Estimates, from a fitted model

Columns: ML-estimated band gap [eV]; ML-estimated incompressibility [GPa]; ML-estimated formation enthalpy [eV per atom]; ML-estimated static dielectric constant; ML-estimated Debye characteristic temperature [K]
Ag$_3$BiS$_3$ (R3c), 1.6, 32.2, -0.21, 31.8, 130
ZnAgAs (F$\bar{4}$3m), 0.46, 76, -0.12, 23.6, 220
K2La2Pd0.03Ti2.97O10, 3.3, 114, -3.30, 68, 490
Na₄TaPS₇, 2.6, 22.4, -1.11, 9.0, 230
Ca0.05Sr2.95SbN, 1.2, 51, -1.09, 25.8, 290
Li$_2$Zn$_{0.15}$Cd$_{0.85}$SnS$_4$, 2.9, 41.8, -1.00, 7.8, 280
Na3Ti3Bi4As3O21, 3.2, 71, -2.03, 33.9, 350
TlPb0.9Cs0.1I3, 2.2, 14.2, -0.68, 21.4, 99
Sc$_2$CrGa$_2$Fe$_3$O$_{12}$, 2.0, 184, -2.45, 17.4, 570
Ca$_4$Ge$_3$O$_{10}$, 5.1, 91, -2.75, 11.0, 440
Na$_2$Ho$_2$Ti$_3$O$_{10}$, 3.4, 149, -3.30, 73, 530
NaIn0.84Fe0.16O2, 2.8, 111, -1.87, 12.0, 440
GaVO$_4$, 3.0, 111, -2.29, 10.5, 510
As$_3$Os$_2$, 0.77, 187, -0.23, 26.7, 380
Cd$_{0.27}$Ca$_{0.73}$O (Fm$\bar{3}$m), 4.1, 120, -2.77, 13.1, 520
Na$_{0.25}$Cs$_{0.75}$GdZnO$_3$, 4.4, 82, -2.59, 14.5, 310
Cs$_{0.94}$Ho$_{0.06}$Ag$_5$P$_2$S$_8$, 2.6, 37.7, -0.47, 9.3, 190
C11.8Te0.2S3F7, 2.7, 9.6, -0.47, 3.73, 190
Y$_4$Cr$_2$Se$_4$S$_5$, 1.0, 70, -1.75, 15.2, 280
SmAl(SbO₄)₂, 3.8, 164, -2.50, 13.2, 500
CsCeZnSe$_3$, 2.4, 23.4, -1.68, 10.1, 170
Ba5Si1.6Ge0.4CO11, 5.3, 72, -3.05, 11.0, 320
Li3Gd7O12, 5.3, 116, -3.43, 22.8, 390
Si2Os, 0.9, 222, -0.39, 27.3, 490
GeSe$_{10}$Ga$_6$, 2.3, 40.7, -0.72, 11.1, 240
LiLaSnO$_4$, 4.6, 117, -2.73, 17.2, 450
InSnPSe, 0.65, 39.8, -0.39, 17.5, 200
SnIr$_2$S$_6$, 1.3, 75, -0.49, 13.6, 280
CsPbCl1.36Br1.64, 2.6, 17.8, -1.53, 24.6, 130
K$_2$Ca$_7$Sb$_2$WO$_{14}$, 3.6, 71, -2.70, 12.9, 370
VHgO$_3$, 2.2, 82, -1.77, 19.8, 270
LuBr$_3$, 5.3, 17.7, -2.12, 6.7, 140